# Approximate values from a learned model for materials that may not exist (not calculations)

When trigonal SrGa2Ge2(01-11) surface in P-3m1 is calculated with ML-RPBE, the RPBE-calculated hydrogen adsorption energy ΔE_H* is 0.05 eV. When Ta on AlGaN2(0001) is calculated with ML-r2SCAN with HSE06 band edges (remark: this method failed a lab check), the electron barrier height is 1.23 eV.